ReAs3S3 [C2/m], C on As's site by ML-HSE06 hybrid DFT (remark: further charges may be stable) -> trap level Et − Ev (0/-) 0.38 eV
CsTbZnSe3 [Cmcm, #63], Se-site As by ML-r2SCAN+rVV10 with HSE06 band edges (remark: further charges may be stable; 4f levels left out) -> trap level Et − Ev (0/-) 0.86 eV
Zn2SnSiP4 [I-4, #82], Si-site Sr by ML-HSE06 hybrid DFT (remark: further charges may be stable) -> trap level Et − Ev (0/-) 0.60 eV
CsSr4YAs4 [Pmc2_1, #26], Y-on-Cs antisite by ML-r2SCAN+rVV10 with HSE06 band edges (remark: further charges may be stable) -> trap level Et − Ev (0/-) 1.84 eV
Mg3Al2P4 [C2/c, #15], vacant P site by ML-DD-RSH-CAM (remark: further charges may be stable) -> trap level Et − Ev (0/-) 1.74 eV
CaHfS3 [Pnma], Nb on Hf's site by ML-r2SCAN with HSE06 band edges (remark: further charges may be stable) -> trap level Et − Ev (0/-) 1.77 eV
CaBi2Ti2O8 [P-1, #2], O-site B by ML-DD-RSH-CAM (remark: further charges may be stable) -> trap level Et − Ev (0/-) 3.69 eV
Ba3AsN [P6_3/mmc, #194], As-site B by ML-HSE06 hybrid DFT (remark: further charges may be stable) -> trap level Et − Ev (0/-) 1.00 eV
Sr2GaGeN [P2_1/m, #11], Ge-site Zr by ML-HSE06 hybrid DFT (remark: further charges may be stable) -> trap level Et − Ev (0/-) 0.39 eV
BaBiSbO6 [P-31c, #163], O-site C by ML-HSE06 hybrid DFT (remark: further charges may be stable) -> trap level Et − Ev (0/-) 3.04 eV
Ba3Nb2O2(PO4)4 [P-1, #2], Ba-site K by ML-HSE06 hybrid DFT (remark: further charges may be stable) -> trap level Et − Ev (0/-) 0.84 eV
CuGaSeS [I2_12_12_1, #24], Ga-site Ag by ML-r2SCAN with HSE06 band edges (remark: further charges may be stable) -> trap level Et − Ev (0/-) 0.35 eV
SrInF5 [C2/c, #15], Sr-on-In antisite by ML-HSE06 hybrid DFT (remark: further charges may be stable) -> trap level Et − Ev (0/-) 1.75 eV
AgLiCdSiS4 [I-4, #82], vacant Si site by ML-r2SCAN with HSE06 band edges (remark: further charges may be stable) -> trap level Et − Ev (0/-) 1.85 eV
Cd2ZnTe2Se [Cmc21], N on Se's site by ML-HSE06 hybrid DFT (remark: further charges may be stable) -> trap level Et − Ev (0/-) 0.03 eV
Cs12Cu2Ag4Bi3Sb3 [R3m, #160], Sb-on-Cs antisite by ML-r2SCAN with HSE06 band edges (remark: further charges may be stable) -> trap level Et − Ev (0/-) 1.16 eV
ZnGaAlO4 [Imma], Li on Zn's site by ML-DD-RSH-CAM (remark: further charges may be stable) -> trap level Et − Ev (0/-) 1.96 eV
YMoN3 [Ama2], Ta on Mo's site by ML-HSE06 hybrid DFT (remark: further charges may be stable) -> trap level Et − Ev (0/-) 0.42 eV
Sr5Bi3F [I4/mcm, #140], Bi self-interstitial by ML-r2SCAN+rVV10 with HSE06 band edges (remark: further charges may be stable) -> trap level Et − Ev (0/-) 0.14 eV
HoCoCuBiO4 [P-1, #2], O-site N by ML-r2SCAN with HSE06 band edges (remark: further charges may be stable; 4f levels left out) -> trap level Et − Ev (0/-) 0.64 eV
Ca2(SeO3)2(SeO4) [P2_1/c, #14], O-site F by ML-DD-RSH-CAM (remark: further charges may be stable) -> trap level Et − Ev (0/-) 4.61 eV
antimony thiophosphate [P-1, #2], Sb-on-S antisite by ML-HSE06 hybrid DFT (remark: further charges may be stable) -> trap level Et − Ev (0/-) 1.32 eV
BaYAgSe3 [Cmcm, #63], Y-site Zr by ML-r2SCAN+rVV10 with HSE06 band edges (remark: further charges may be stable) -> trap level Et − Ev (0/-) 2.06 eV
Tb3GaO6 [Cmc2_1, #36], Tb-on-Ga antisite by ML-DD-RSH-CAM (remark: further charges may be stable; 4f levels left out) -> trap level Et − Ev (0/-) 5.93 eV
tin diselenide [Ibam, #72], Sn-site Ga by ML-HSE06 hybrid DFT (remark: further charges may be stable) -> trap level Et − Ev (0/-) 0.49 eV
GeTa2O6 [C2/c, #15], O self-interstitial by ML-HSE06 hybrid DFT (remark: further charges may be stable) -> trap level Et − Ev (0/-) 1.54 eV
HgCd2SeS2 [Imm2, #44], S-site P by ML-HSE06 hybrid DFT (remark: further charges may be stable) -> trap level Et − Ev (0/-) 0.49 eV
Zn2Si2AsP3 [C2], P vacancy by ML-DD-RSH-CAM (remark: further charges may be stable) -> trap level Et − Ev (0/-) 1.07 eV
MgB2C2 [Cmce, #64], Mg-site Ni by ML-HSE06 hybrid DFT (remark: further charges may be stable) -> trap level Et − Ev (0/-) 1.15 eV
Ca2PtH4 [Pmmn, #59], vacant Pt site by ML-HSE06 hybrid DFT (remark: further charges may be stable) -> trap level Et − Ev (0/-) 1.69 eV
Ca4SiN4 [P2_1/c, #14], N-site C by ML-r2SCAN with HSE06 band edges (remark: further charges may be stable) -> trap level Et − Ev (0/-) 1.63 eV
LaMgTaO5 [C2/c], interstitial Ta by ML-r2SCAN with HSE06 band edges (remark: further charges may be stable) -> trap level Et − Ev (0/-) 4.85 eV